{"compound": "Sr3MnCu2", "space_group": "Fd-3m", "method": "ML-DFT (r2SCAN)", "elastic stiffness constant C44 [GPa]": 16.0}